Surrogate-model predictions

Crystal & Space group & Case & Method & Result \\
\hline
tetragonal germanium dioxide & - & C–C defect pair (C_Ge–C_O) & surrogate HSE & pair binding energy for neutral pair from neutral constituents (energy cost of separating the pair) 1.72 eV \\
rutile titanium dioxide & - & La–vacancy defect pair (La_Ti–V_Ti) & ML-estimated HSE & pair binding energy for (La_Ti–V_Ti)⁻ from La_Ti⁻ + V_Ti⁰ (energy cost of separating the pair) 0.59 eV \\
alpha-SnO & P4/nmm & Be on Sn's site next to S on O's site & surrogate HSE & pair binding energy for (Be_Sn–S_O)⁻ from Be_Sn⁻ + S_O⁰ (energy cost of separating the pair) 0.44 eV \\
cubic scandium oxide & Ia-3 & Fe–Sr defect pair (Fe_Sc–Sr_Sc) & ML-HSE & pair binding energy for (Fe_Sc–Sr_Sc)⁻ from Fe_Sc⁰ + Sr_Sc⁻ (energy cost of separating the pair) 0.27 eV \\
beta-gallium oxide & - & vacancy–Li defect pair (V_O–Li_i) & ML-estimated HSE & pair binding energy for (V_O–Li_i)⁺ from V_O⁰ + Li_i⁺ (energy cost of separating the pair) 0.17 eV \\
sapphire (alumina) & - & Ga–S defect pair (Ga_Al–S_O) & surrogate HSE & pair binding energy for E_F = E_v + E_g/2 (energy cost of separating the pair) 0.31 eV \\
CuAu-type InGaAs2 & - & In–Sr defect pair (In_As–Sr_Ga), chemically ordered alloy & ML-predicted HSE & pair binding energy for neutral pair from neutral constituents (energy cost of separating the pair) 0.74 eV \\
GaN (gallium nitride) & - & F–Mn defect pair (F_N–Mn_i) & surrogate HSE & pair binding energy for E_F = E_v + E_g/2 (energy cost of separating the pair) -0.37 eV \\
AlN (aluminum nitride) & - & Ca–N defect pair (Ca_Al–N_Al) & ML-predicted HSE & pair binding energy for (Ca_Al–N_Al)⁰ from Ca_Al⁻ + N_Al⁺ (energy cost of separating the pair) 1.36 eV \\
ZnTe (zinc telluride) & - & Ga–O defect pair (Ga_Zn–O_i) & ML-predicted HSE & pair binding energy for (Ga_Zn–O_i)⁻ from Ga_Zn⁻ + O_i⁰ (energy cost of separating the pair) 0.14 eV \\
tetragonal rutile tin dioxide & - & C–Mg defect pair (C_O–Mg_Sn) & surrogate HSE & pair binding energy for (C_O–Mg_Sn)⁴⁺ from C_O⁶⁺ + Mg_Sn²⁻ (energy cost of separating the pair) 5.44 eV \\
GaAs (gallium arsenide) & - & Si–Ti defect pair (Si_Ga–Ti_Ga) & ML-estimated HSE & pair binding energy for (Si_Ga–Ti_Ga)²⁺ from Si_Ga⁺ + Ti_Ga⁺ (energy cost of separating the pair) -0.28 eV \\
alpha-quartz silica & P3_221 & O–Sb defect pair (O_Si–Sb_Si) & estimated HSE & pair binding energy for neutral pair from neutral constituents (energy cost of separating the pair) 1.9 eV \\
monoclinic ZrO2 & P21/c & Sn on Zr's site next to interstitial K & ML-estimated HSE & pair binding energy for (Sn_Zr–K_i)⁺ from Sn_Zr⁰ + K_i⁺ (energy cost of separating the pair) 0.25 eV \\
InGaZnO4 & P2/m & Lu on Zn's site next to Sn on Ga's site, an ordered alloy & ML-predicted HSE & pair binding energy for neutral pair from neutral constituents (energy cost of separating the pair) -0.3 eV \\
monoclinic hafnium oxide & P2_1/c & Sn atom occupying a Hf lattice site adjacent to a vanadium interstitial & estimated HSE & pair binding energy for (Sn_Hf–vanadium_i)³⁻ from Sn_Hf²⁻ + vanadium_i⁻ (energy cost of separating the pair) 0.21 eV \\